These calculated values have been blurred a little, so none is exact

crystal, symmetry, case, theory, remark, result
β-gallium sesquioxide, #12, complex formed by C incorporated on the O sublattice and Mg incorporated on the Ga sublattice (C_O–Mg_Ga), approximate HSE, C_O–Mg_Ga(+5) has rearranged away from the named sites; C_O–Mg_Ga(+5) may not be converged; the host may rearrange around C_O–Mg_Ga(+3); the host may rearrange around C_O–Mg_Ga(+5), charge-state transition level (5+/3+) under the CBM 2.05 eV
h-BN, P63/mmc, Mg on B's site next to N on B's site, approximate HSE, -, charge-state transition level (0/−) under the CBM 1.69 eV